- Cd (0001)/phosphorene monolayer junction: ML-r2SCAN+rVV10 unrelaxed work of adhesion 0.54 J/m²
- monolayer MoSe2 on Pd(111): ML-r2SCAN+rVV10 unrelaxed work of adhesion 1.32 J/m²
- Ag (100)/Sb2Te3 monolayer junction: ML-r2SCAN+rVV10 unrelaxed work of adhesion 0.85 J/m²
- monolayer Bi2Se3 on NbS2: ML-r2SCAN+rVV10 unrelaxed work of adhesion 0.27 J/m²
- NbC (100)/arsenene monolayer junction: ML-r2SCAN+rVV10 unrelaxed work of adhesion 0.82 J/m²
- Ru (10-11)/arsenene monolayer junction: ML-r2SCAN+rVV10 unrelaxed work of adhesion 2.89 J/m²
- Os (0001)/SnS2 monolayer junction: ML-r2SCAN+rVV10 unrelaxed work of adhesion 5.95 J/m²
- ZrC (100)/GaTe monolayer junction: ML-r2SCAN+rVV10 unrelaxed work of adhesion 0.44 J/m²